ML-r2SCAN gives Sr3Ag2Au2 (Cmmm) an estimated band gap of 0.00 eV. ML-r2SCAN gives Cu as a dilute alloying solute in bcc tungsten a solution energy E_sol (elemental solute reference) of 1.63 eV. ML-r2SCAN predicts that YAu2 (I4/mmm) has an electrical resistivity at 300 K of 10.2 micro-ohm cm. ML-r2SCAN gives Y9Tm2Re3Ge2O31 (Cm) (remark: 4f levels left out) an estimated band gap of 2.11 eV. ML-r2SCANh gives Zn8Se7Te (F-43m) a static ε_r of 9.2. ML-r2SCAN+rVV10 predicts that monolayer h-BN on ZrSiSe has a work of separation without relaxation of 0.27 J/m^2. ML-r2SCAN+rVV10 predicts that Sr2AgN (R3m) has a valence-band hole effective mass of 2.05 m₀. an ML model of the study of a defect (r2SCAN+rVV10, against HSE06's band edges) gives interstitial Ag in ZrAl2Zn5S10 (Pmma) (remark: further charges may be stable) a ΔE_f of the defect at midgap under optimal growth conditions for its formation of 0.55 eV.